Machine-learning estimates, not calculations

According to ML-estimated r2SCAN+rVV10, orthorhombic Cu2GeTe3(101) on a monoclinic TaSe3(001) substrate has a W_sep of 0.52 J/m^2.
According to ML-estimated r2SCAN+rVV10, tetragonal SnF4(001) on a tetragonal HgI2(001) substrate has a W_sep of 0.15 J/m^2.